Output of a DFT surrogate for materials that may not exist.

Im3̄ IrP₃(110) grown on Fm3̄m K₂S(110) / ML-r2SCAN+rVV10 (remark: this method failed a lab check) / work of separation 1.12 J/m2
P6₃/mmc Tb(101̄1) grown on Cmc2₁ Si₂N₂O(110) / ML-r2SCAN+rVV10 (remark: this method failed a lab check) / work of separation 3.03 J/m2
intermetallic Zr₄Fe₂Ir₃Pt₃ [No. 29] / ML-DFT (r2SCAN) / predicted energy band gap 0.00 eV
Te₃B₂ [No. 127] / ML-r2SCAN+rVV10 / ΔHf 0.26 eV/atom
Sc₆MoO₁₂ (scandium molybdenum oxide) [No. 148], (0001)-oriented surface / ML-DFT (r2SCAN) / ionization energy 6.94 eV
Mn₂V₃Ga₆B₂ (manganese vanadium gallium boride) [No. 12] / ML-DFT (r2SCAN) / average linear thermal expansion coefficient at 300 K 12.3 ppm/K
intermetallic U₂Al₂Co₅ [No. 6] / ML-DFT (r2SCAN) / unscreened plasma frequency 1.63 eV
amorphous As77Mg23 oxynitride with 39% N / ML-r2SCAN+rVV10 (remark: a learned potential made the glass) / Young's modulus (Y) 78 GPa